Estimates, from a fitted model

ML-estimated incompressibility [GPa]:
BaSrSi is 29.1
CaSe2 is 51
Sr2NiZn2Se2O2 is 65
Nb2.75W0.25Al is 185
Sr10H2P6O26 is 80
Er2Sn4N6C is 80
CsTi3CNO7 is 85
NAs3 (Pnma, #62) is 38.1
NdMnPO0.71F0.29 is 84
Al0.1Fe0.9O2H is 135
Al0.27Sc1.73O3 is 188
Na9Ho12Mn2Bi7 is 41.3
SbPbCl7 is 14.2
Nb2SnIr is 203
Gd2S2O7 is 88
TiNbGaSi is 153